Surrogate-model predictions

[estimated HSE06] diamond cubic Si (Fd-3m), Ag on Si's site next to interstitial Cu (remark: shallow levels aren't counted): position of the +1/0 level above the VBM = 0.41 eV
[ML-predicted HSE] β-silicon nitride (P6_3/m, #176), germanium at the silicon position paired with vanadium in an interstitial position (remark: shallow levels aren't counted): (2+/+) double donor level below the conduction band = 3.65 eV
[ML-predicted HSE06] wurtzite AlN, nearest-neighbour configuration of Nb substituting for Al and the Na-on-Al substitution: pair binding energy at total charge -1 = 1.31 eV
[ML-predicted HSE06] zinc-blende SiGe (F-43m), S on the Si site beside a F atom occupying a Si site, an ordered alloy (remark: shallow levels aren't counted): +2/+1 transition level relative to the CBM (downward) = 0.9 eV